1. Sc14HfDy (Amm2): ML-r2SCAN meta-GGA heat of formation 0.1 eV atom⁻¹
2. BiSb2Au6(100) surface (P-1): ML-r2SCAN meta-GGA S adsorption energy (r2SCAN) -0.3 eV
3. TiTaMo (I-42m): ML-r2SCAN meta-GGA bulk modulus B_0 182 GPa
4. Ga2AsP (001) with a dicobalt silicide overlayer: ML-r2SCAN meta-GGA energy per unit interface area 1.5 J m-2
5. ZnNiHfO4 (Imma): ML-r2SCAN+U m_e* 0.4 m₀
6. orthorhombic Ba2YbCu3O7: ML-r2SCAN meta-GGA heat of formation -2.0 eV atom⁻¹
7. CdScPS (Pca2_1), temperature: 300: ML-r2SCAN meta-GGA κ_L (avg., isotopically pure, 300 K, r2SCAN-BTE) 4 W/mK
8. tin (101)/copper (111) interface: ML-r2SCAN+rVV10 (remark: this method failed a lab check) work of separation 2.1 J m-2
9. Ra3La2Ge2S4 (R-3m): ML-r2SCAN+rVV10 shear modulus 28 GPa
10. InGaP2 (001) [zincblende (100)] with a chromium aluminum carbide (10-10) overlayer: ML-r2SCAN+rVV10 with HSE06 band edges (remark: this method failed a lab check) E_c − E_F at the interface 1.0 eV
11. Ca2Sn (dicalcium stannide) (Pnma), (101) surface plane, from the bulk band edges: ML-HSE06 hybrid DFT ionization potential 3.3 eV
12. Ru3Ni deposited on zirconia: ML-r2SCAN meta-GGA (remark: a learned potential made the glass) work of separation W_sep without relaxation 2.1 J m-2
13. strontium sulfide (100) with a cobalt digermanide (110) overlayer: ML-r2SCAN+rVV10 with HSE06 band edges (remark: this method failed a lab check) E_c − E_F at the interface 1.2 eV
14. Pmc21 AlInN2(010) [wurtzite (10-10)] on P42/mnm MnF2(100): ML-r2SCAN+rVV10 with HSE06 band edges valence band step from MnF2 to AlInN2 0.2 eV
15. InGaP2 (110) with a Ni5Ga3 overlayer: ML-r2SCAN with HSE06 band edges (remark: this method failed a lab check) E_c − E_F at the interface 0.8 eV
16. cadmium telluride (110) with a titanium aluminide (101) overlayer: ML-r2SCAN+rVV10 with HSE06 band edges (remark: this method failed a lab check) E_c − E_F at the interface -0.1 eV
17. C12H20Cl2N2OPt (P-1): ML-r2SCAN+rVV10 m_e* 7 m₀
18. TaVSeS2 (Pnma): ML-r2SCAN meta-GGA predicted energy band gap 0.0 eV
19. FeRh3Sc2(211) surface (I422): ML-r2SCAN+rVV10 surface energy 2.3 J m-2
20. Al3Be deposited on alumina: ML-r2SCAN meta-GGA (remark: a learned potential made the glass) work of separation W_sep without relaxation 1.8 J m-2
21. N in the Ru matrix (T = 600 K): ML-r2SCAN meta-GGA Gibbs energy of GB segregation -1.1 eV
22. ZrTi2Sn3 (P-3m1): ML-r2SCAN meta-GGA bulk modulus B_0 98 GPa
23. Rb2PoTeO6 (Fm-3m): ML-r2SCAN meta-GGA predicted energy band gap 1.4 eV
24. NdIrIn2(010) surface (Cmcm): ML-RPBE E_ad of H using RPBE -0.2 eV
25. YMg2Ga4 (C2/c): ML-r2SCAN meta-GGA ρ(300 K) 28 μΩ-cm
26. Si12H15PO2 (P21): ML-r2SCAN+rVV10 m_e* 2.3 m₀
27. Fm-3m Ir(100) on Aea2 Si2CN4(100): ML-r2SCAN+rVV10 with HSE06 band edges (remark: this method failed a lab check) E_c − E_F at the interface 3.5 eV
28. Ba2MgWO6 (Fm-3m): ML-r2SCAN meta-GGA static k value 20
29. Rb4PbTiO6 (C2/m), migration of the lead vacancy, ion charge: 2, path: the easiest: ML-HSE06 on a learned potential's paths migration energy ΔE_m 1.4 eV
30. Ba2Mn2Te3O14 (P2_1): ML-r2SCAN meta-GGA bulk modulus B_0 82 GPa
31. K2CuSbSe4 (I-4), (001) surface: ML-r2SCAN meta-GGA surface energy 0.2 J m-2
32. a-(HfO2)0.5(Al2O3)0.163(SiO2)0.233(ZrO2)0.105: ML-r2SCAN+rVV10 (remark: a learned potential made the glass) mass density 6.1 g/cm^3